# Output of a DFT surrogate for possibly hypothetical materials

Crystal & Functional & Schottky barrier to the conduction band [eV] \\
\hline
Pt(111) on Y2SiO5(001) (X2 oxyorthosilicate structure) & ML-r2SCAN+rVV10 with HSE06 band edges & 4.21 \\
film of Pd(111) on PbO(001) & ML-r2SCAN+rVV10 with HSE06 band edges & 0.94 \\
Zn(0001) on C(110) (diamond structure) & ML-r2SCAN+rVV10 with HSE06 band edges & 4.01 \\
film of Ir(111) on Hf-ended SrHfO$_{3}$(101) & ML-r2SCAN+rVV10 with HSE06 band edges & 3.20 \\
film of Pt$_{3}$Sn(111) on SnO2-ended BaSnO$_{3}$(001) & ML-r2SCAN+rVV10 with HSE06 band edges & 0.58 \\
film of Au(001) on LaScO$_{3}$(010) & ML-r2SCAN+rVV10 with HSE06 band edges & 3.88 \\
film of TiAl(101) on LiF(110) & ML-r2SCAN+rVV10 with HSE06 band edges & 4.95 \\
film of CuZn(110) on La$_{2}$SiO$_{5}$(−101) & ML-r2SCAN+rVV10 with HSE06 band edges & 2.81 \\
film of AgMg(110) on LiNbO$_{3}$(11−20) & ML-r2SCAN+rVV10 with HSE06 band edges & 0.55 \\
film of Nb(110) on LaPO$_{4}$(010) & ML-r2SCAN+rVV10 with HSE06 band edges & 2.78 \\
film of Ti(0001) on ThO$_{2}$(110) & ML-r2SCAN+rVV10 with HSE06 band edges & 1.58 \\
Re(0001) on PbF2(110) (fluorite structure) & ML-r2SCAN+rVV10 with HSE06 band edges & 2.29 \\